Output of a DFT surrogate (not calculations)

When cubic Li5Nb2H5O8 [#205] is calculated with ML-DD-r2SCANH with spin-orbit coupling, the estimated energy gap is 6.56 eV.
We ran ML-DFT (r2SCAN) on TlMoO4F [P21/c] and found that its Tr(κL)/3 of the isotopically pure material at room temperature (BTE, r2SCAN functional) is 1.12 W m⁻¹ K⁻¹.
When lithium chloride (110) covered by silver(001) is calculated with ML-r2SCAN+rVV10 (remark: this method failed a lab check), the work of separation W_sep is 0.46 J/m².
When tetragonal SrAuAl6 [#123] is calculated with ML-DFT (r2SCAN), the shear modulus is 44.9 GPa.